Q: What does ML-r2SCAN with HSE06 band edges give for a missing oxygen atom (v_O) in monoclinic Ce2O2(O2) (space group C2/m, #12) (remark: further charges may be stable)?
A: The transition level ε(−/0) measured from the VBM is 3.14 eV.

Q: What does ML-DD-RSH-CAM give for a missing nitrogen atom (v_N) in tetragonal Pr7ScAl8N16 (space group I-42d, #122) (remark: further charges may be stable; 4f levels left out)?
A: The transition level ε(−/0) measured from the VBM is 3.33 eV.

Q: What does ML-DD-RSH-CAM give for a gallium antisite on the selenium site (Ga_Se) in tetragonal AgGaSe2 (silver gallium selenide) (space group I-42d, #122) (remark: further charges may be stable)?
A: The transition level ε(−/0) measured from the VBM is 1.47 eV.

Q: What does ML-r2SCAN with HSE06 band edges give for a lithium substitutional on mercury (Li_Hg) in orthorhombic ordered Mg0.75Hg0.25S (space group Pmn21, #31) (remark: further charges may be stable)?
A: The transition level ε(−/0) measured from the VBM is 0.89 eV.

Q: What does ML-DFT-HSE06 give for Mn on Mg's site in SrMgB2O5 (space group P21/c) (remark: further charges may be stable)?
A: The transition level ε(−/0) measured from the VBM is 5.79 eV.

Q: What does ML-DFT-HSE06 give for Al on Sn's site in Ag2CdSnSeS3 (space group Cm) (remark: further charges may be stable)?
A: The transition level ε(−/0) measured from the VBM is 0.06 eV.

Task: estimate the ML-DFT-HSE06 result for Co on P's site in RhSbP (space group P21/c) (remark: further charges may be stable).
Answer: transition level ε(−/0) measured from the VBM 0.21 eV

Q: What does ML-DFT-HSE06 give for interstitial Ca in Ca2GeP2 (space group Cmc21) (remark: further charges may be stable)?
A: The transition level ε(−/0) measured from the VBM is 0.90 eV.

Q: What does ML-DD-RSH-CAM give for a chlorine antisite on the scandium site (Cl_Sc) in monoclinic Sc2OCl3 (space group C2/m, #12) (remark: further charges may be stable)?
A: The transition level ε(−/0) measured from the VBM is 1.34 eV.

Q: What does ML-r2SCAN with HSE06 band edges give for a gallium substitutional on germanium (Ga_Ge) in topaz-type Al2GeO4F2 (remark: further charges may be stable)?
A: The transition level ε(−/0) measured from the VBM is 2.16 eV.

Task: estimate the ML-r2SCAN with HSE06 band edges result for B on Ge's site in Ge5Si11 (space group P1) (remark: further charges may be stable).
Answer: transition level ε(−/0) measured from the VBM 0.02 eV

Q: What does ML-DFT-HSE06 give for a cobalt substitutional on zirconium (Co_Zr) in tetragonal Zr3GeO8 (space group I-42m, #121) (remark: further charges may be stable)?
A: The transition level ε(−/0) measured from the VBM is 0.98 eV.

Q: What does ML-r2SCAN with HSE06 band edges give for a beryllium substitutional on boron (Be_B) in orthorhombic Al4Cd3Sn3B2O18 (space group C222, #21) (remark: further charges may be stable)?
A: The transition level ε(−/0) measured from the VBM is 1.28 eV.

Task: estimate the ML-DFT-HSE06 result for a palladium substitutional on germanium (Pd_Ge) in orthorhombic Cu2HgGeS4 (space group Pmn21, #31) (remark: further charges may be stable).
Answer: transition level ε(−/0) measured from the VBM 0.48 eV

Task: estimate the ML-DFT-HSE06 result for an aluminum substitutional on titanium (Al_Ti) in monoclinic TiO2 (titanium dioxide) (space group P21/c, #14) (remark: further charges may be stable).
Answer: transition level ε(−/0) measured from the VBM 0.58 eV

Task: estimate the ML-r2SCAN+rVV10 with HSE06 band edges result for a germanium substitutional on arsenic (Ge_As) in orthorhombic B2BiAs (space group Pcc2, #27) (remark: further charges may be stable).
Answer: transition level ε(−/0) measured from the VBM 0.01 eV

Task: estimate the ML-r2SCAN with HSE06 band edges result for a nitrogen substitutional on oxygen (N_O) in monoclinic Li3SbO4 (lithium orthoantimonate) (space group P2/c, #13) (remark: further charges may be stable).
Answer: transition level ε(−/0) measured from the VBM 2.31 eV

Task: estimate the ML-r2SCAN+rVV10 with HSE06 band edges result for a scandium antisite on the selenium site (Sc_Se) in monoclinic BaScSe3 (space group C2/m, #12) (remark: further charges may be stable).
Answer: transition level ε(−/0) measured from the VBM 1.51 eV

Task: estimate the ML-r2SCAN+rVV10 with HSE06 band edges result for N on S's site in MnCr2S4 (space group Pbca) (remark: further charges may be stable).
Answer: transition level ε(−/0) measured from the VBM 0.23 eV

Task: estimate the ML-DFT-HSE06 result for a thulium substitutional on calcium (Tm_Ca) in cubic Ca3VS4 (space group P-43m, #215) (remark: further charges may be stable; 4f levels left out).
Answer: transition level ε(−/0) measured from the VBM 2.88 eV

Q: What does ML-DFT-HSE06 give for Y on In's site in In3AlP4 (space group P-43m) (remark: further charges may be stable)?
A: The transition level ε(−/0) measured from the VBM is 2.32 eV.

Task: estimate the ML-r2SCAN+rVV10 with HSE06 band edges result for Nb on Ge's site in Sr2GeSe4 (space group Ama2) (remark: further charges may be stable).
Answer: transition level ε(−/0) measured from the VBM 2.45 eV

Task: estimate the ML-DFT-HSE06 result for Te on Cd's site in ZnCd3Te4 (space group Amm2) (remark: further charges may be stable).
Answer: transition level ε(−/0) measured from the VBM 1.31 eV

Q: What does ML-r2SCAN+rVV10 with HSE06 band edges give for a palladium substitutional on tin (Pd_Sn) in monoclinic Sc2SnTe4 (space group C2/m, #12) (remark: further charges may be stable)?
A: The transition level ε(−/0) measured from the VBM is 0.02 eV.